Calculated results with some random noise added

When Ge on Y's site next to Zr on Y's site in cubic Y2O3 [Ia-3] is calculated with approximate DFT-HSE06, the transition level above valence band (+2/0) is 3.14 eV.
We ran approximate DFT-HSE06 on Al replacing Hf neighboring Mg replacing Hf in hafnium oxide HfO$_2$ [Pca2$_1$] (remark: the host may rearrange around Al_Hf–Mg_Hf(-1)) and found that its transition level above valence band (-1/-3) is 1.79 eV.
When O replacing C in 4H-SiC is calculated with approximate DFT-HSE06, the transition level above valence band (+1/0) is 2.8 eV.